ML estimates for materials that may not exist:

[ML-r²SCAN+rVV10] non-crystalline Si-Al-O-N (cation ratio Si:Al = 63:37, N/(N+O) = 0.28) (remark: a learned potential made the glass): mass density = 2.78 g/cm3
[ML-r²SCAN+rVV10] non-crystalline La0.73Si0.27Ox (remark: a learned potential made the glass): mass density = 5.52 g/cm3
[ML-r²SCAN+rVV10] amorphous Zn57Y43 oxynitride with 50% N (remark: a learned potential made the glass): mass density = 5.32 g/cm3
[ML-r²SCAN+rVV10] non-crystalline scandium lanthanum oxide (La/(Sc+La) = 0.43) (remark: a learned potential made the glass): mass density = 5.13 g/cm3
[ML-r²SCAN+rVV10] amorphous Ge65In17Zr12Ta6 oxide (remark: a learned potential made the glass): mass density = 4.91 g/cm3
[ML-r²SCAN+rVV10] non-crystalline Zr0.53Ba0.47Ox (remark: a learned potential made the glass): mass density = 5.29 g/cm3
[ML-r²SCAN+rVV10] non-crystalline Hf-Al-Mg-O-N (cation ratio Hf:Al:Mg = 37:35:28, N/(N+O) = 0.5) (remark: a learned potential made the glass): mass density = 6.15 g/cm3
[ML-r²SCAN+rVV10] non-crystalline Sn–As–S (38 at.% Sn, 22 at.% As and 40 at.% S) (remark: a learned potential made the glass): mass density = 4.67 g/cm3
[ML-r²SCAN+rVV10] non-crystalline Sn-In-O (cation ratio Sn:In = 82:18) (remark: a learned potential made the glass): mass density = 6.64 g/cm3
[ML-r²SCAN+rVV10] amorphous As37Si19Te44 (remark: a learned potential made the glass): mass density = 4.70 g/cm3
[ML-r²SCAN+rVV10] amorphous Hf93Ni7 oxide (remark: a learned potential made the glass): mass density = 9.42 g/cm3
[ML-r²SCAN+rVV10] non-crystalline Al0.59Nb0.25Hf0.16Ox (remark: a learned potential made the glass): mass density = 4.86 g/cm3